Approximate values: calculated results with some random noise added.

For a system consisting of 1L-MoTeS/1L-HfSeS (remark: this method failed a lab check: barrier for holes), the approximate r2SCAN+rVV10 with HSE06 band edges VBM of HfSeS relative to MoTeS is about 0.03 eV.
In the case of 1L-CaFI/1L-gallium(II) sulfide (remark: this method failed a lab check: barrier for holes), the VBM of GaS relative to CaFI from approximate r2SCAN+rVV10 with HSE06 band edges is about 0.3 eV.
When 1L-tellurium dioxide/1L-hafnium trisulfide (remark: this method failed a lab check: barrier for holes) is treated with approximate r2SCAN+rVV10 with HSE06 band edges, the VBM of HfS3 relative to TeO2 is 0.02 eV.
Applied to 1L-PtSTe/1L-platinum disulfide (remark: this method failed a lab check: barrier for holes), approximate r2SCAN+rVV10 with HSE06 band edges gives the VBM of PtS2 relative to PtSTe as -1.85 eV.
If approximate r2SCAN+rVV10 with HSE06 band edges is used for ZnPS3 on InSe (remark: this method failed a lab check: barrier for holes), the resulting VBM of InSe relative to ZnPS3 is about -0.14 eV.
For a system consisting of 1L-platinum diselenide/1L-WTeS (remark: this method failed a lab check: barrier for holes), the approximate r2SCAN+rVV10 with HSE06 band edges VBM of WTeS relative to PtSe2 is -0.4 eV.
